Learned estimates of DFT results for real and hypothetical materials (not simulated directly).

Compound	Functional	Remark	Density [g/cm³]
amorphous In18Se13Te69	ML-r²SCAN+rVV10	a learned potential made the glass	5.69